Machine-learning estimates, not calculations

Formula & Theory & Remark & W_sep [J/m²] \\
\hline
Sr3SiO(100) with a Nb2Se3(10-1) overlayer & estimated r²SCAN+rVV10 & this method failed a lab check: work of separation & 1.07 \\
Sn2S3(001) with a BaTe2(100) overlayer & estimated r²SCAN+rVV10 & - & 0.38 \\
Im-3m W(110) on Pm-3m Ni3Si(110) & estimated r²SCAN+rVV10 & - & 5.09 \\
Cu2O(111) with a Rh(111) overlayer & estimated r²SCAN+rVV10 & this method failed a lab check: a work of adhesion's change between two substrates & 2.31 \\
Ta4AlC3(0001) with an YB6(111) overlayer & estimated r²SCAN+rVV10 & - & 3.5 \\
BaMoO4(001) with a ZrSiSe(001) overlayer & estimated r²SCAN+rVV10 & this method failed a lab check: work of separation & 0.31 \\
YOF(0001) with a Hf(10-11) overlayer & estimated r²SCAN+rVV10 & this method failed a lab check: work of separation & 0.93 \\
Ba2PbO4(001) with a PdAs2(100) overlayer & estimated r²SCAN+rVV10 & this method failed a lab check: work of separation & 1.62 \\
Fm-3m HfB12(111) on P6/mmm TaB2(0001) & estimated r²SCAN+rVV10 & - & 7.35 \\
AlGaN2(010) [wurtzite (10-10)] with a Th(100) overlayer & estimated r²SCAN+rVV10 & this method failed a lab check: work of separation & 2.43 \\
CuAlSe2(110) with an YP(100) overlayer & estimated r²SCAN+rVV10 & this method failed a lab check: work of separation & 0.94 \\
Mg4Ta2O9(0001) with a PbI2(0001) [4H polytype] overlayer & estimated r²SCAN+rVV10 & - & 0.32 \\
Hf2S(10-10) with an YPt3(110) overlayer & estimated r²SCAN+rVV10 & - & 3.84 \\
RbBr(110) with a LaZn5(0001) overlayer & estimated r²SCAN+rVV10 & this method failed a lab check: work of separation & 0.48 \\
MgPd(110) with a CoSi2(110) overlayer & estimated r²SCAN+rVV10 & - & 2.8 \\
As2Te3(001) with a ZnGeP2(110) overlayer & estimated r²SCAN+rVV10 & - & 0.46 \\
NbRh3(110) with a TmTl(110) overlayer & estimated r²SCAN+rVV10 & - & 3.95 \\
NaCl(100) with a LaSn3(100) overlayer & estimated r²SCAN+rVV10 & this method failed a lab check: work of separation & 0.35 \\
Cs2P3(001) with a Mo3Al2C(100) overlayer & estimated r²SCAN+rVV10 & this method failed a lab check: work of separation & 0.57 \\
CuCl(110) with an AuSn(0001) overlayer & estimated r²SCAN+rVV10 & this method failed a lab check: work of separation & 0.87 \\
BaZnF4(010) with a SrTl(110) overlayer & estimated r²SCAN+rVV10 & this method failed a lab check: work of separation & 0.87 \\
TiRu(100) with a TiB2(10-12) overlayer & estimated r²SCAN+rVV10 & - & 5.41 \\
Mo3B2(110) with an Ir(111) overlayer & estimated r²SCAN+rVV10 & - & 5.87 \\
KF(100) with a hexagonal NbN(10-11) overlayer & estimated r²SCAN+rVV10 & this method failed a lab check: work of separation & 0.83 \\
Ir(001) on TaN(10−10) (tungsten carbide structure) & estimated r²SCAN+rVV10 & this method has passed no lab check, and failed one on pairs that react & 3.15 \\
YSb(100) with a BaNbO3(110) overlayer & estimated r²SCAN+rVV10 & - & 0.9 \\
P4/mmm FePt(001) on Cmcm BaPd(010) & estimated r²SCAN+rVV10 & - & 1.94 \\
HoRh(110) with a Sc5Ge3(10-11) overlayer & estimated r²SCAN+rVV10 & - & 2.45 \\
R-3m Sr3P2O8(0001) on Pnma YScO3(110) & estimated r²SCAN+rVV10 & - & 1.36 \\
cubic ZnS(100) with a Cu3Sn(001) overlayer & estimated r²SCAN+rVV10 & this method failed a lab check: work of separation & 0.89 \\
Cmcm HfGe2(010) on Cmcm DyCl3(001) & estimated r²SCAN+rVV10 & this method failed a lab check: work of separation & 0.84 \\
Pt(110) with a Ni3Se2(10-11) overlayer & estimated r²SCAN+rVV10 & - & 2.45 \\